Estimates, from a fitted model

For each compound: ML-estimated nanoindentation hardness [GPa]; ML-estimated formation enthalpy [eV/atom]; ML-estimated thermal conductivity λ [W/(m K)]
Zr$_{0.52}$Ta$_{0.48}$B$_{2}$: 20.8 -0.9 101
HfNbV: 3.60 -0.06 14.9
Zn$_{0.2}$SbSiPt$_{0.8}$: 6.9 -0.39 14.4
Na5Sc3F14: 1.97 -3.7 3.05
Ir$_{0.93}$Pt$_{0.03}$Cu$_{0.01}$O$_{0.495}$Te$_{1.485}$Se$_{0.04}$Pb$_{0.01}$: 3.54 -0.41 3.25
La$_{0.05}$Ce$_{0.95}$Sn$_{3}$: 1.11 -0.61 20.9
LiGe3: 3.44 -0.12 22.9
LaVB$_{4}$: 20.4 -0.67 11.3
Sb4Cu3Ce3: 4.42 -0.9 2.22
ReMn$_{2}$: 10.0 -0.03 8.2
Cu0.9Ag0.1: 2.83 0.02 288
NiB$_{3}$: 21.8 -0.13 43.1
CuNi$_{2}$S$_{3}$: 2.24 -0.43 6.0
Er$_{0.96}$Mn$_{0.04}$: 0.66 -0.06 7.5
Ta0.94Re0.06: 2.78 -0.05 33.5
MnCrFeCuGe: 4.79 -0.11 7.8
AlCoNiPt: 3.58 -0.50 37.0
ZnSbAu$_{2}$S$_{4}$: 1.60 -0.30 0.93
Cl$_{2}$Al: 0.96 -1.6 2.55
PCo$_{2}$Sn: 6.9 -0.34 14.0
Ba$_{0.9}$Mn$_{0.1}$S$_{3}$: 2.00 -1.3 1.08
As$_{10}$H: 2.44 0.06 2.73
Ge0.94Sb0.06Rh1.08: 7.5 -0.54 7.3
Gd$_{0.041}$Nb$_{0.779}$Ta$_{0.1}$Mg$_{1.08}$: 2.92 0.01 16.8